ML estimates for materials that may not exist (not calculations).

When La4PdZn3 (space group P4/mmm) is calculated with ML-r2SCAN meta-GGA, the absorption cross section per unit volume of a small sphere in water from 400 to 700 nm is 21 μm²/μm³.
When Mg6Sc2Hg2Te10Se (space group C2/c) (at 300 K) is calculated with ML-r2SCAN meta-GGA, the C_V/V is 1.3 MJ/(m³ K).
We ran ML-r2SCAN meta-GGA on monoclinic Pd7Ni2Se2 (space group C2/m) and found that its spectral extent of optical hyperbolicity is 0.00 eV.
We ran ML-r2SCAN+U shifted to the HSE06 gap on monoclinic Ba3Hf2MoO9 (space group C2/m) and found that its birefringence at 589 nm is 0.06.